Machine-learning estimates, not calculations

formula  method  remark  work of interfacial separation [J/m2]
P63/mmc C(0001) on Pm-3m ZrIr3(111)  ML-r2SCAN+rVV10  -  0.74
cubic Ba2MgWO6(100) on tetragonal AlGaAs2(001) [zincblende (100)]  ML-r2SCAN+rVV10  -  1.49
hexagonal Cd(0001) on orthorhombic Pd3B(010)  ML-r2SCAN+rVV10  -  2.62
hexagonal La(0001) on orthorhombic TiGe2(001)  ML-r2SCAN+rVV10  -  2.45
tetragonal Ir3Si(001) on tetragonal CaGeN2(110)  ML-r2SCAN+rVV10  this method failed a lab check: work of separation  2.66
tetragonal Mo2N(001) on cubic TmAu(111)  ML-r2SCAN+rVV10  -  2.89
tetragonal Nb4N5(100) on trigonal Ac2O3(0001)  ML-r2SCAN+rVV10  this method failed a lab check: work of separation  2.16
tetragonal InGaP2(112) [zincblende (110)] on cubic CsHgF3(110)  ML-r2SCAN+rVV10  -  1.35
cubic YMg(100) on cubic PbS(100)  ML-r2SCAN+rVV10  this method failed a lab check: work of separation  2.73
hexagonal Sr(10-10) on hexagonal ScTe(10-10)  ML-r2SCAN+rVV10  -  0.83
trigonal Ge2Sb2Te5(0001) on orthorhombic GeS(100)  ML-r2SCAN+rVV10  -  0.32
C2/m TiO(20-1) on Fm-3m TaN(100)  ML-r2SCAN+rVV10  -  1.78
Pnma PdGe(111) on P63/mmc Tm(10-10)  ML-r2SCAN+rVV10  -  3.42
hexagonal Pd2Si(10-10) on rhombohedral SrZrN2(10-14)  ML-r2SCAN+rVV10  this method failed a lab check: work of separation  2.25
cubic CoSi2(110) on tetragonal Gd2BiO2(103)  ML-r2SCAN+rVV10  -  1.63
hexagonal ZnO(10-10) on cubic SrSe(100)  ML-r2SCAN+rVV10  -  0.9
orthorhombic Cu3Al(001) on cubic TlBr(110)  ML-r2SCAN+rVV10  this method failed a lab check: work of separation  0.72
tetragonal Ti2N(111) on cubic Ca(111)  ML-r2SCAN+rVV10  -  1.9
cubic Ir(111) on tetragonal Ir3Si(101)  ML-r2SCAN+rVV10  -  5.12
Im-3m W(100) on Pm-3m TiIr3(110)  ML-r2SCAN+rVV10  -  5.93
P4/mbm V3B2(100) on P42/mnm MgF2(100)  ML-r2SCAN+rVV10  this method failed a lab check: work of separation  1.2
hexagonal LaGa2(10-12) on cubic Cu(111)  ML-r2SCAN+rVV10  -  2.25
orthorhombic BaGeO3(001) on orthorhombic PdF4(010)  ML-r2SCAN+rVV10  -  1.38
hexagonal Tm(0001) on hexagonal Nb2AlC(10-10)  ML-r2SCAN+rVV10  -  2.83
monoclinic BiSe2(100) on tetragonal ThOSe(001)  ML-r2SCAN+rVV10  -  0.55
Pm-3n Mo3Si(100) on P2/c MgWO4(110)  ML-r2SCAN+rVV10  this method failed a lab check: work of separation  1.79
monoclinic Ni3Sn4(100) on cubic PrB6(111)  ML-r2SCAN+rVV10  -  2.13
I4/mcm CoSn2(100) on Pmmn Cu3Sn(001)  ML-r2SCAN+rVV10  -  1.45
tetragonal LuVO4(100) on tetragonal HfGeO4(103)  ML-r2SCAN+rVV10  -  1.12
hexagonal AlN(0001)A on rhombohedral AgScO2(0001)  ML-r2SCAN+rVV10  -  2.4
Cmcm CaTi2O4(001) on P2/c ScNbO4(010)  ML-r2SCAN+rVV10  this method failed a lab check: work of separation  1.64
Fd-3m ZnGa2O4(100) on Im-3 IrP3(100)  ML-r2SCAN+rVV10  -  1.89